Estimates for ideal, clean interfaces

Compound & Functional & Interface separation energy [J/m2] \\
\hline
tin dioxide (100)/thorium silicate (100) interface & estimated r²SCAN+rVV10 & 1.02 \\
bismuth iridate (110)/Ti3AlC (110) interface & estimated r²SCAN+rVV10 & 5.87 \\